Surrogate-model predictions

According to ML-predicted HSE06, the Cu-on-Hf substitution with the F_i defect as its nearest neighbour in polar orthorhombic HfO2 has a binding energy for Cu_Hf(+1) + F_i(0) → Cu_Hf–F_i(+1) of 1.21 eV.

At the ML-r2SCAN level, mobile interstitial Pt [+2] in BN (hexagonal) shows a rate-limiting migration barrier of 0.61 eV.

According to estimated HSE06, a nearest-neighbor pair of an extra, interstitial Cl atom and Li in place of one Al atom in zinc-blende AlAs has a neutral complex dissociation energy of 2.27 eV.

According to estimated HSE06, Mo on In's site next to Na on In's site in bixbyite In2O3 has a E_B (neutral) of 4.91 eV.

At the surrogate HSE06 level, the As_N-Re_Ga pair in wurtzite GaN in P63mc (remark: shallow levels aren't counted) shows a +3/+2 thermodynamic level (from VBM) of 0.62 eV.

At the ML-estimated HSE06 level, a nearest-neighbor pair of a vacancy on the Si site and Zn at a Si site in β-Si3N4 shows a binding energy (Fermi level at the conduction band's bottom) of -2.57 eV.

At the ML-predicted r2SCAN level, diffusing Ag interstitials carrying total charge +2 in Sc2O3 in Ia-3 (bixbyite) shows a migration barrier of 1.64 eV.

According to ML-estimated HSE06, the Hf_Ge-Zn_Ge complex in rutile GeO2 has a binding energy (positive if they attract) (Fermi level at mid-gap) of 0.21 eV.

According to ML-predicted r2SCAN, vacancy-mediated Bi_Si (V_Si partner), q = 0 in silicon has a migration barrier of 1.94 eV.

According to ML-HSE06, the 1NN complex of one Ca atom in place of a host Al atom with the Re_Al substitutional defect in θ-Al2O3 has a binding energy (positive if they attract) (between neutral defects) of 3.83 eV.

According to ML-HSE06, Zr on Sn's site next to Zr on Sn's site in rutile SnO2 (remark: shallow levels aren't counted) has a transition level above valence band (+1/0) of 0.37 eV.

According to estimated HSE06, Sc on Si's site next to interstitial vanadium (V, which isn't a vacancy) in 4H-SiC in P63mc has a binding energy E_b for Sc_Si′ + vanadium_i•• → (Sc_Si-vanadium_i)• (energy cost of separating the pair) of 1.6 eV.

At the ML-estimated HSE06 level, scandium on the aluminum site paired with a tin atom occupying an aluminum site in 2H-AlN shows a binding energy when E_F lies at mid-gap of -0.02 eV.

At the ML-predicted HSE06 level, an extra La atom between lattice sites and the Mn interstitial on neighbouring sites in rhombohedral LaAlO3 in R-3c (remark: shallow levels aren't counted) shows a thermodynamic +3/+2 level above the valence band of 4.07 eV.

At the estimated HSE06 level, the nearest-neighbour pair of the Sc-on-Si substitution and a vacancy on the Si sublattice in hafnon, HfSiO4 shows a binding energy (positive if they attract) (Sc_Si(-1) + v_Si(-1) → Sc_Si–v_Si(-2)) of 0.16 eV.

At the ML-HSE06 level, the B interstitial with charge +1 in ZrO2 in P21/c (monoclinic) shows a migration barrier of 1.32 eV.

At the ML-estimated HSE06 level, Ga substituting for Hf next to a Sc atom occupying a Zr site in HfZrO4 in Pc (an ordered alloy) shows a binding energy of the pair in charge state +1 of 0.84 eV.

According to surrogate HSE06, a nearest-neighbor pair of a zirconium atom occupying a gallium site and magnesium in place of one zinc atom in crystalline InGaZnO4, with Ga and Zn ordered in rows has a binding energy for E_F pinned at the valence band's top of 0.06 eV.

At the surrogate HSE06 level, Ag substituting for Ga as a nearest neighbour of Te on the As sublattice in zinc-blende GaAs shows a complex binding energy for total charge -1 of 0.83 eV.

According to ML-predicted HSE06, the nearest-neighbour pair of C substituting for O and the Fe-on-Ga substitution in β-Ga2O3 has a complex binding energy with E_F at the conduction band's bottom of -0.47 eV.

At the ML-predicted HSE06 level, P on Mo's site next to interstitial Ni in 2H-MoS2 in P63/mmc shows a binding energy when E_F lies at the conduction band's bottom of 0.47 eV.

At the estimated HSE06 level, Mn at an interstitial site in the first coordination shell of Y occupying one Ca site in CaF2 in Fm-3m shows a fixed-charge binding energy for Y_Ca(+1) + Mn_i(-1) → Y_Ca–Mn_i(0) of 1.12 eV.

According to ML-estimated HSE06, vacancy-assisted Sr on Cd sites (with V_Cd), q = -2 in zinc-blende CdTe has an energy barrier for diffusion (excluding formation) of 1.54 eV.

At the ML-predicted HSE06 level, the 1NN complex of a single Ge atom replacing Zr with the N_O substitutional defect in zircon, ZrSiO4 shows a binding energy of the +1 complex of 0.88 eV.

At the ML-predicted HSE06 level, Cl substituting for O next to interstitial C in anatase TiO2 (remark: shallow levels aren't counted) shows a (+5/+3) level measured from the valence band maximum of 2.86 eV.

According to ML-HSE06, the first-neighbour pair formed by Y occupying one Si site and one Al atom in place of a host Si atom in orthorhombic Si2N2O (remark: shallow levels aren't counted) has a ε(0/-1) referenced to the valence band edge of 1.2 eV.

At the ML-HSE06 level, a vacant Sr site adjacent to Cu occupying one Ti site in tetragonal SrTiO3 shows a reaction energy gain for Cu_Ti(-1) + v_Sr(0) → Cu_Ti–v_Sr(-1) of 0.7 eV.

According to ML-HSE06, substitutional Mo on the Cu site and a vacancy on the O sublattice on neighbouring sites in cuprite Cu2O has a binding energy (positive if they attract) (Mo_Cu(+1) + v_O(0) → Mo_Cu–v_O(+1)) of 0.08 eV.

According to ML-predicted HSE06, Hf on In's site next to interstitial F in zinc-blende InP has a binding energy (attraction positive) for Hf_In(+1) + F_i(+1) → Hf_In–F_i(+2) of 0.05 eV.

At the surrogate HSE06 level, a complex of silver substituting for zinc and a vacant oxygen site in wurtzite ZnO shows a pair binding energy at total charge +1 of 1.71 eV.

According to ML-HSE06, F at a Ge site beside Be substituting for Ge in germanium has a binding energy of the pair in charge state -1 of 1.32 eV.

At the ML-r2SCAN level, substitutional Sn on the Zn sublattice diffusing with a Zn vacancy with charge 0 in ZnSe (zinc-blende) shows a hopping barrier for long-range diffusion of 1.58 eV.